These calculated values have been blurred a little, so none is exact.

Question: For N migration by the vacancy mechanism in WS2 (P63/mmc, bulk 2H, on S's site, paired with a vacancy of S, charge +1), what is the migration barrier within the (0 0 1) plane in approximate HSE? Answer: 3.6 eV.
The approximate r²SCAN number for the 3D migration barrier of Cd-vacancy-assisted migration of Cd-site Na in CdTe (-3 charge state) (remark: The guest and the vacancy have formal charges of one sign, so they may repel, and be kept together only by the definition; In r2SCAN a form with the empty site further from the guest, or the host further rearranged, lies up to 0.2 eV below the lowest compact form) is 0.91 eV.
For the 3D migration barrier for Ge migration by the vacancy mechanism in Ru (P63/mmc, hcp, on Ru's site, paired with a vacancy of Ru), the approximate r²SCAN value is about 1.85 eV.
Question: For diffusion of interstitial Cu in orthorhombic YF₃ (Pnma, +1 charge state), what is the barrier to migration in the [0 1 0] direction in approximate HSE? Answer: about 0.7 eV.
In the case of diffusion of interstitial Cr in GaN (+3 charge state, unpaired electrons: 3), the migration barrier within the (0 0 1) plane from approximate r²SCAN is 2.38 eV.
With approximate r²SCAN, the barrier to migration in the [0 0 1] direction for Si migration by the vacancy mechanism in SnO2 (P42/mnm, rutile, on Sn's site, paired with a vacancy of Sn, charge -4) is about 1.97 eV.
For diffusion of interstitial Al in ordered zinc-blende In₀.₅Ga₀.₅As (P4̄m2, +3 charge state), approximate HSE gives the migration barrier within the (0 0 1) plane as 0.94 eV.
According to approximate HSE, the 3D migration barrier for diffusion of interstitial Ru in ZnTe (neutral, unpaired electrons: 2) (remark: The search reached its limit of time before it had tried every likely hop, so a lower path is likelier than usual) equals 0.74 eV.
According to approximate r²SCAN, the migration barrier within the (0 0 1) plane for diffusion of interstitial Ni in 4H-SiC (P6₃mc, neutral) equals about 2.1 eV.
We report the approximate r²SCAN barrier to migration in the [0 0 1] direction for Li migration by the interstitial mechanism in Si2N2O (Cmc21, orthorhombic, charge +1) as about 0.3 eV.
We report the approximate r²SCAN migration barrier within the (0 0 1) plane for diffusion of interstitial As in 4H-SiC (P6₃mc, +3 charge state) as 1.7 eV.
Result for diffusion of interstitial C in α-quartz SiO₂ (P3₂21, neutral) (remark: The r2SCAN search in 72 sites also met a path whose top is at only about 2.5 eV; The lowest form's or the saddle's largest moves, in the smaller cell and then in HSE06, add up to over 0.8 Å, so HSE06's value is less sure), approximate HSE level, 3D migration barrier: about 3.24 eV.
